Surrogate-model predictions

Q: What does ML-r2SCAN+rVV10 give for a film of cubic Bi2Ru2O7(111) on hexagonal AuSn(0001)?
A: The work of separation is 1.37 J/m².

Task: estimate the ML-r2SCAN+rVV10 result for a film of tetragonal CoPt(100) on monoclinic CuAl(11-2).
Answer: work of separation 4.01 J/m²

Task: estimate the ML-r2SCAN+rVV10 result for F-43m HfPdSn(100) on Pm-3m KHgF3(110).
Answer: work of separation 2.41 J/m²

Task: estimate the ML-r2SCAN+rVV10 result for a film of tetragonal ZrO2(100) on cubic ScPtSb(110).
Answer: work of separation 1.65 J/m²

Task: estimate the ML-r2SCAN+rVV10 result for Fm-3m CdF2(110) on P4mm BaTiO3(100).
Answer: work of separation 1.57 J/m²

Task: estimate the ML-r2SCAN+rVV10 result for a film of orthorhombic PtGe2(101) on hexagonal AuSn(10-11).
Answer: work of separation 1.64 J/m²

Q: What does ML-r2SCAN+rVV10 give for a film of tetragonal NbAs(001) on rhombohedral PtCoO2(01-12)?
A: The work of separation is 4.03 J/m².

Task: estimate the ML-r2SCAN+rVV10 result for a film of hexagonal Nb3Se4(11-20) on orthorhombic Cu3Sn(001).
Answer: work of separation 0.65 J/m²

Q: What does ML-r2SCAN+rVV10 give for WO3(010) (monoclinic tungsten trioxide structure) covered by Hf(0001) (remark: this method failed a lab check: a work of adhesion's change between two substrates)?
A: The work of separation is 3.65 J/m².

Task: estimate the ML-r2SCAN+rVV10 result for a film of cubic TbZn(100) on hexagonal NbGe2(10-10).
Answer: work of separation 3.22 J/m²

Task: estimate the ML-r2SCAN+rVV10 result for a film of hexagonal Tc(0001) on cubic MgAu(110).
Answer: work of separation 2.91 J/m²

Q: What does ML-r2SCAN+rVV10 give for a film of orthorhombic IrSi(010) on cubic CoSi(110)?
A: The work of separation is 3.16 J/m².